## P42/nmc ZrO2(100) on R3m InSe(0001)
ML-r2SCAN+rVV10 results
remark: this method failed a lab check
ideal work of separation: 0.40 J/m²

## P6$_{3}$/mcm Hf$_{5}$Si$_{3}$(10$\bar{1}$0) on a F$\bar{4}$3m GaP(110) substrate
ML-r2SCAN+rVV10 results
remark: this method failed a lab check
ideal work of separation: 2.85 J/m²

## P6/mmm NbAu$_{2}$(11$\bar{2}$0) on a F$\bar{4}$3m BAs(110) substrate
ML-r2SCAN+rVV10 results
remark: this method failed a lab check
ideal work of separation: 2.30 J/m²

## P6$_{3}$/mmc TaS$_{2}$(0001) on a R$\bar{3}$m Cs$_{2}$O(0001) substrate
ML-r2SCAN+rVV10 results
remark: this method failed a lab check
ideal work of separation: 0.82 J/m²